Estimated by a model fitted to DFT

crystal  method  remark  work of separation W_sep [J/m²]
film of Ce (111) on TiO2 (100) (rutile structure)  surrogate r2SCAN+rVV10  this method failed a lab check: a work of adhesion's change between two substrates  2.3
hexagonal CaIn2P2 (0001) with a tetragonal HfH2 (101) overlayer  surrogate r2SCAN+rVV10  this method failed a lab check: work of separation  1.6
P6/mmm ScB2(11-20) on Cmcm YGe(001)  surrogate r2SCAN+rVV10  -  2.9
β-NaN3 (01-12) with an orthorhombic BaGeO3 (001) overlayer  surrogate r2SCAN+rVV10  -  0.5
Pnnm Zr2Se(100) on Pm-3n Nb3Te(110)  surrogate r2SCAN+rVV10  -  2.6
rhombohedral BaTiO3 (11-20) with an orthorhombic VB (010) overlayer  surrogate r2SCAN+rVV10  this method failed a lab check: work of separation  1.8
cubic KCl (100) with a D03 Fe3Al (100) overlayer  surrogate r2SCAN+rVV10  this method failed a lab check: work of separation  0.5
hexagonal GaN (10-10) with a fcc Co (111) overlayer  surrogate r2SCAN+rVV10  this method failed a lab check: work of separation  2.3
body-centered tetragonal In (001) with a tetragonal CoPt (100) overlayer  surrogate r2SCAN+rVV10  -  2.8
L12 NbIr3 (110) with a trigonal Ta2C (01-11) overlayer  surrogate r2SCAN+rVV10  -  5.6
Pd(001) on TiSi(110) (FeB structure)  surrogate r2SCAN+rVV10  this method has passed no lab check, and failed one on pairs that react  4.1
cubic AlP (110) with a cubic Ho2O3 (110) overlayer  surrogate r2SCAN+rVV10  -  1.9